{"formula": "NiSb on InGaAs2(001)", "xc": "ML-r2SCAN", "interface energy [J/m²]": 0.86}
{"formula": "BO2Rb", "sg": "#167", "xc": "ML-HSE06", "electronic permittivity": 2.29}
{"formula": "Cs2SrEuSb2", "sg": "I-4", "case": "temperature: 300", "xc": "ML-r2SCAN+rVV10", "mean lattice thermal conductivity with one isotope of each element at 300 K by the Boltzmann equation in r2SCAN [W/(m K)]": 0.67}
{"formula": "BaMg2As2(10-11)/hexagonal NbN(10-10)", "xc": "ML-r2SCAN+rVV10", "remark": "this method failed a lab check", "work of separation [J/m²]": 0.85}
{"formula": "a-Al0.64Hf0.14Zr0.12Y0.1O1.63", "xc": "ML-r2SCAN+rVV10", "remark": "a learned potential made the glass", "formation energy [eV/atom]": -3.43}
{"formula": "amorphous Sc0.8Nd0.2O1.29N0.14 on 4H-SiC", "xc": "ML-r2SCAN with hybrid band edges", "remark": "a learned potential made the glass; this method failed a lab check; 4f levels left out", "electron barrier [eV]": 0.34}
{"formula": "amorphous B0.7Si0.3O1.65 on GaN", "xc": "ML-r2SCAN with hybrid band edges", "remark": "a learned potential made the glass; this method failed a lab check", "electron barrier [eV]": 4.58}
{"formula": "amorphous aluminum silicon oxynitride (Si/(Al+Si) = 0.32, N/(N+O) = 0.16)", "xc": "ML-r2SCAN+rVV10", "remark": "a learned potential made the glass", "density [g/cm³]": 2.95}
{"formula": "P-3m1 Nd2O2S(0001) on R-3c Al2O3(0001)", "xc": "ML-r2SCAN+rVV10 with HSE06 band edges", "remark": "4f levels left out", "valence offset (film less substrate) [eV]": 1.35}
{"formula": "B10CaIn2O19", "sg": "#5", "case": "Ca diffusion via vacancies, ion charge: 2, path: the easiest", "xc": "ML-HSE06 on a learned potential's paths", "migration barrier [eV]": 2.93}
{"formula": "AlxGa1−xN (x = 0.5)–InxAl1−xN (x = 0.1875) heterointerface on ZnO(0001)", "xc": "ML-HSE06 + spin-orbit coupling", "remark": "this method failed a lab check", "electron barrier from the first layer into the second [eV]": -0.18}
{"formula": "β-Al1.25In0.25Ga0.5O3–β-Al1.25In0.5Ga0.25O3 heterointerface on β-Al0.5Ga1.5O3(−201)", "xc": "an ML model of a dielectric-dependent hybrid + spin-orbit coupling", "remark": "this method failed a lab check", "hole barrier from the first layer into the second [eV]": -0.25}
{"formula": "a-La0.69Mg0.31O1.34", "xc": "ML-r2SCAN with HSE06's shift", "remark": "a learned potential made the glass; this method failed a lab check", "predicted Tauc gap [eV]": 4.90}
{"formula": "SiO2(110) [I-42d]/InPO4(010)", "xc": "ML-r2SCAN+rVV10", "remark": "this method failed a lab check", "work of separation [J/m²]": 1.88}
{"formula": "ThRhP", "sg": "F-43m", "case": "(110) surface", "xc": "ML-r2SCAN+rVV10", "surface energy [J/m²]": 1.43}
{"formula": "BaSnO3–BaSnxTi1−xO3 (x = 0.25) heterointerface on BaSn0.5Ge0.5O3(001)", "xc": "an ML model of a dielectric-dependent hybrid + spin-orbit coupling", "remark": "this method failed a lab check", "electron barrier from the first layer into the second [eV]": 0.51}
{"formula": "BaRh2Ge4S6", "sg": "Pbca", "case": "(010) surface", "xc": "ML-r2SCAN", "ionization potential [eV]": 2.21}
{"formula": "AlAs2Cs2Na", "sg": "#72", "xc": "ML-r2SCAN", "bulk modulus [GPa]": 21.3}
{"formula": "sinoite (N2OSi2)", "case": "substitutional B impurity at the Si site (B_Si)", "xc": "ML-PBE0", "remark": "further charges may be stable", "transition level above valence band (0/-1) [eV]": 1.53}
{"formula": "LaO8P2V", "sg": "#5", "xc": "ML-r2SCAN+U and HSE06", "static permittivity": 12.2}
{"formula": "1L BiOCl contacted by Fe(110)", "xc": "ML-r2SCAN+rVV10", "unrelaxed work of separation [J/m²]": 0.65}
{"formula": "MoTa", "sg": "#227", "xc": "ML-r2SCAN", "plasma frequency [eV]": 7.78}
{"formula": "amorphous Si–Ti–O (21.3 at.% Si, 12 at.% Ti and 66.7 at.% O)", "xc": "an ML model of a learned potential", "density [g/cm³]": 2.65}
{"formula": "Ni2Nb5", "sg": "I4/mmm", "xc": "ML-r2SCAN", "energy of formation [eV per atom]": -0.06}
{"formula": "amorphous Ag16Te84", "xc": "ML-r2SCAN+rVV10", "remark": "a learned potential made the glass", "density [g/cm³]": 6.40}
{"formula": "Au34Ba3Ca3Si4Sr3", "sg": "#1", "xc": "ML-r2SCAN", "bulk modulus [GPa]": 81}
{"formula": "AlRu5Si2Zr2", "sg": "#127", "xc": "ML-r2SCAN", "energy of formation [eV per atom]": -0.82}
{"formula": "amorphous Al2O3–crystalline Ta3MoC4 interface", "xc": "ML-r2SCAN", "remark": "a learned potential made the glass", "unrelaxed work of separation [J/m²]": 1.29}
{"formula": "O10Sn3Sr4", "sg": "#139", "case": "Sn vacancy (V_Sn)", "xc": "ML-r2SCAN with HSE06 band edges", "remark": "further charges may be stable", "transition level above valence band (+1/0) [eV]": 1.40}
{"formula": "CaWO4(112)/InGaSb2(100) [zincblende (110)] interface", "xc": "ML-r2SCAN+rVV10 with HSE06 band edges", "valence offset (film less substrate) [eV]": -4.34}
{"formula": "Pd3Se4", "sg": "#227", "xc": "ML-r2SCAN, from the Fermi surface", "mean plasma frequency [eV]": 2.74}
{"formula": "SrHfO3–KNbO3 heterointerface on PbHfO3(001)", "xc": "an ML model of a dielectric-dependent hybrid + spin-orbit coupling", "remark": "this method failed a lab check", "hole barrier from the first layer into the second [eV]": -0.72}